Learned estimates of DFT results for real and hypothetical materials (not simulated directly):

formula & symmetry & method & remark & result \\
\hline
ZrNbO3N & P-1 & ML-DFT-r2SCAN & - & enthalpy of formation -2.82 eV/atom \\
Al$_2$Sn$_2$O$_7$ & No. 7 & ML-DFT-r2SCAN & - & effective mass of a hole (m*$_h$) 4.9 m₀ \\
Al$_3$SnPd$_2$Au$_7$ & No. 129 & ML-DFT-r2SCAN & - & ω$_p$ 5.60 eV \\
BaW$_2$SeO$_9$ & No. 10 & ML-DFT-r2SCAN & without LO-TO splitting & highest Γ-point phonon frequency 972 cm⁻¹ \\
ScAsSe$_3$ (001) & No. 11 & ML-DFT-r2SCAN & - & adsorption energy of CO calculated with the r²SCAN functional -0.19 eV \\
amorphous As61Al39 oxide & - & ML-DFT-r2SCAN & a learned potential made the glass & predicted bandgap with tail states 3.55 eV \\
HfSeS & No. 156 & ML-r2SCAN and r2SCAN+rVV10 & - & electronic part of the relative permittivity (ε$_{el}$) 8.5 \\
BiYO$_3$/KNbO$_3$ heterojunction, coherently strained to (001)-oriented Ba$_{0.5}$Ca$_{0.5}$HfO$_3$ & - & an ML model of a dielectric-dependent hybrid + SOC & this method failed a lab check & valence band offset ΔE$_v$ (positive if lower in the second layer) 0.61 eV \\
NdPt$_5$Si (001) & No. 123 & ML-RPBE & - & RPBE ΔE$_{ads}$(*H) -0.43 eV \\
In$_{0.0625}$Ga$_{0.9375}$As$_{0.8125}$P$_{0.1875}$/AlGaAs (Al content 31.25%) heterojunction, coherently strained to (001)-oriented Si$_{0.875}$Sn$_{0.125}$ & - & ML-HSE06 + SOC & this method failed a lab check & valence band offset ΔE$_v$ (positive if lower in the second layer) 0.12 eV \\
a-Al$_2$O$_3$ on AlGaAs$_2$ & - & ML-r2SCAN with hybrid band edges & a learned potential made the glass; this method failed a lab check & conduction band offset ΔE$_c$ (positive if lower in the semiconductor) 1.37 eV \\
amorphous Fe$_{18}$Ge$_{17}$Si$_{35}$As$_{30}$ (at.%) & - & ML-r2SCAN+rVV10 & a learned potential made the glass & mass per unit volume 4.92 g/cc \\
Sr$_{12}$Zr$_3$ScIO$_{19}$ (11$\bar{2}$0) & No. 167 & ML-DFT-r2SCAN & - & ionization potential (IP) 3.96 eV \\
YNi$_2$Al & No. 62 & ML-DFT-r2SCAN & - & predicted band-gap energy 0.00 eV \\
amorphous Ga$_{31}$Ag$_{12}$Ge$_{10}$Se$_{47}$ (at.%) & - & ML-r2SCAN+rVV10 & a learned potential made the glass & modulus of elasticity 43.7 GPa \\
crystalline Al3SbN4 on amorphous ZrO2 & - & ML-DFT-r2SCAN & a learned potential made the glass; this method failed a lab check & effective metal work function 3.89 eV \\
Dy$_2$O$_2$Se & No. 164 & ML-r2SCANh & without LO-TO splitting & highest Γ-point phonon frequency 460 cm⁻¹ \\
monolayer PdS2 on CoSi2(111) & - & ML-r2SCAN+rVV10 & - & unrelaxed work of separation W$_{sep}$ 1.14 J m-2 \\
amorphous (SnO$_2$)$_{0.815}$(La$_2$O$_3$)$_{0.087}$(GeO$_2$)$_{0.098}$ & - & ML-r2SCAN with HSE06's shift & a learned potential made the glass; this method failed a lab check & predicted optical band gap (Tauc) 2.81 eV \\
SrMnH$_9$ & No. 194 & ML-DFT-r2SCAN & - & effective mass of a hole (m*$_h$) 1.50 m₀ \\
Cu$_2$FeAlO$_4$ & No. 166 & ML-r2SCAN+U & - & electron effective mass m* 5.3 m₀ \\
K$_3$LiZr$_2$O$_6$ & No. 8 & ML-r2SCAN+rVV10 & - & enthalpy of formation -2.82 eV/atom \\
amorphous Al51Mg43Si6 oxide & - & ML-DFT-r2SCAN & a learned potential made the glass & low-frequency dielectric constant 8.7 \\
TiO$_2$(100) (P4$_2$/mnm)/Ta$_3$N$_5$(001) (Cmcm) stack & - & ML-r2SCAN+rVV10 with HSE06 band edges & - & valence band offset ΔE$_v$ (positive if lower in the substrate) -2.24 eV \\
Au$_3$In/Ge(001) Schottky contact & - & ML-DFT-r2SCAN & - & interface energy per unit area 0.46 J m-2 \\
copper containing dissolved tin at 700 kelvin & - & ML-DFT-r2SCAN & - & free energy change per solute atom on segregation from the bulk to grain boundaries -0.61 eV \\
monolayer WS2 on Rh(111) & - & ML-r2SCAN+rVV10 & - & unrelaxed work of separation W$_{sep}$ 1.45 J m-2 \\
ScAl$_3$(111) (Pm$\bar{3}$m) with a Li(100) (Im$\bar{3}$m) overlayer & - & ML-r2SCAN+rVV10 & this method failed a lab check & work of separation (WoS) 1.54 J m-2 \\
SrHf0.5Ge0.5O3/BiScO3 on SrSnO3(001) & - & an ML model of a dielectric-dependent hybrid + SOC & this method failed a lab check & conduction band offset ΔE$_c$ (positive if lower in the first layer) -2.02 eV \\
1L WS$_2$ on a NbN(100) electrode & - & ML-r2SCAN+rVV10 with HSE06 band edges & this method failed a lab check & φ$_{Bn}$ 0.24 eV \\
Sb$_3$Al/a-ZrO$_2$ & - & ML-DFT-r2SCAN & a learned potential made the glass; this method failed a lab check & effective metal work function 3.95 eV \\
MoScGe2 & P42/mnm & ML-DFT-r2SCAN & - & elastic shear modulus 71 GPa \\